orthorhombic Mg2CsP3O10 in Pbcn was studied in ML-r2SCAN meta-GGA, where its net magnetization equals 0.00 μ_B/atom.
LiEuB3S6 in Cc was studied in ML-r2SCAN meta-GGA, where its predicted dE_g/d ln V equals 1.8 eV.
BaLiRhF6 in P312 was studied in ML-r2SCAN meta-GGA, where its first-order pressure coefficient of the electronic gap equals 18 meV/GPa.
Within ML-r2SCAN meta-GGA, Zr2Pt2AlBi in P21/m is found to have a below-gap reflectance of 0.39.